| Formula | Space group | Case | Functional | Remark | Result |
|---|---|---|---|---|---|
| Ag1 Al14 Zn1 | Amm2 | - | ML-DFT-r2SCAN | - | estimated electronic band gap 0.00 eV |
| Ga1 Ni3 Si5 | P3m1 | (0001) face | ML-DFT-r2SCAN | - | work function Φ 4.66 eV |
| VN(100) (Fm3̄m) with a RuB₂(100) (Pmmn) overlayer | - | - | ML-r2SCAN+rVV10 | this method failed a lab check | work of separation W_sep 2.36 J/m^2 |
| non-crystalline Sb₀.₅₃Te₀.₂₅Se₀.₂₂ | - | - | ML-r2SCAN with HSE06's shift | a learned potential made the glass; this method failed a lab check | estimated E_Tauc 0.55 eV |
| Ge7 Hg1 S32 Sc16 | P4̄3m | (100) face | ML-DFT-r2SCAN | - | valence band maximum below the vacuum level 5.02 eV |
| Au1 Fe4 Pt3 Zr2 | Pmm2 | - | ML-DFT-r2SCAN | - | plasma frequency ωp 3.31 eV |
| CrW2Te2Se4 | Pc | W migration by the vacancy mechanism, path: the easiest | ML-r2SCAN on a learned potential's paths | - | migration barrier Em 2.38 eV |
| non-crystalline SiBBaOxNy (Si:B:Ba = 57:28:15, O:N = 66:34) | - | - | ML-r2SCAN with HSE06's shift | a learned potential made the glass; this method failed a lab check | estimated E_Tauc 5.17 eV |
| Ag1 Cr1 P2 Se6 | I4̄ | - | ML-DFT-r2SCAN | - | conduction-band effective mass 3.0 m_e |
| Cr₃Ru on top of amorphous Al₂O₃, interfacial oxygen 2 nm⁻² | - | - | ML-DFT-r2SCAN | a learned potential made the glass; this method failed a lab check | effective work function 4.36 eV |
| amorphous Te60Sb8Si3Se29 | - | - | ML-DFT-r2SCAN | a learned potential made the glass | low-frequency dielectric constant 29.9 |
| Hf3Ti5C4 | R3m | (11-20) surface | ML-DFT-r2SCAN | - | work function Φ 3.47 eV |
| NbGe2 on SiGe(110) | - | - | ML-r2SCAN with HSE06 band edges | this method failed a lab check | n-type barrier height 0.68 eV |
| single-layer phosphorene supported on Ru(0001) | - | - | ML-r2SCAN+rVV10 | - | Wad (unrelaxed) 3.80 J/m^2 |
| Ba2SrThSe7 | Imm2 | - | ML-r2SCAN+rVV10 | - | direction-averaged phonon thermal conductivity of the isotopically pure crystal at room temperature from the Boltzmann transport equation with r2SCAN 1.04 W/m-K |
| anti-rutile-type Ti₂N(101)/TiN(001) interface | - | - | ML-r2SCAN+rVV10 | this method failed a lab check | work of separation W_sep 2.75 J/m^2 |
| In2 O1 Ti4 | I4/mmm | (001) face | ML-DFT-r2SCAN | - | work function Φ 3.79 eV |
| Y5Ge4Te | Pmmn | Y migration by the vacancy mechanism, charge: 3, path: the easiest | ML-HSE06 on a learned potential's paths | - | migration barrier Em 1.50 eV |
| CoAlP₂Se₆ (2L) | - | - | ML-r2SCAN+rVV10 | this method failed a lab check | ideal work of separation 0.267 J/m^2 |
| VO(PO₄)·2H₂O | Pc | - | ML-r2SCAN+D4 | - | bulk modulus 43.6 GPa |
| Am6 Ir1 O12 | R3̄ | - | ML-DFT-r2SCAN | - | plasma frequency ωp 0.73 eV |
| CoAsS | P213 | - | ML-DFT-HSE06 | - | estimated electronic band gap 1.82 eV |
| Ca1 Mg7 Se7 Te1 | Cm | (111̄) face | ML-r2SCAN+rVV10 | - | valence band maximum below the vacuum level 5.96 eV |
| N-terminated ε-Fe2N-type Ta₂N(0001)/Cu₃Au(111) interface | - | - | ML-r2SCAN+rVV10 | this method failed a lab check | work of separation W_sep 1.71 J/m^2 |
| Ge2NbO6 | C2/m | (111) surface | ML-DFT-r2SCAN | - | valence band maximum below the vacuum level 5.34 eV |
| Pm-3m ThTe(100) on Pnma YF3(010) | - | - | ML-r2SCAN+rVV10 with HSE06 band edges | this method failed a lab check | n-type barrier height 2.43 eV |
| Lu₃Fe on top of amorphous ZrO₂ | - | - | ML-DFT-r2SCAN | a learned potential made the glass | W_sep (unrelaxed) 4.37 J/m^2 |
| ZrRuS₄ (2L) | - | - | ML-r2SCAN+rVV10 | this method failed a lab check | ideal work of separation 0.329 J/m^2 |
| Al₀.₅₆₂₅Ga₀.₄₃₇₅As₀.₉₃₇₅P₀.₀₆₂₅/In₀.₂₅Al₀.₁₈₇₅Ga₀.₅₆₂₅As interface, (001) orientation, at the in-plane lattice constant of GaP | - | - | ML-HSE06 + spin-orbit coupling | this method failed a lab check | valence band lineup (first layer measured from the second layer) -0.36 eV |
| Al3 Cs24 In1 S16 | Cm | - | ML-DFT-HSE06 | - | estimated electronic band gap 1.34 eV |
| KNb0.5Sb0.5O3/PbHfO3 on SrSnO3(001) | - | - | an ML model of a dielectric-dependent hybrid + spin-orbit coupling | this method failed a lab check | valence band lineup (first layer measured from the second layer) -1.10 eV |
| Hf1 O4 Zr1 | P1̄ | (001) face | ML-RPBE | - | hydrogen adsorption energy calculated with the RPBE functional 1.11 eV |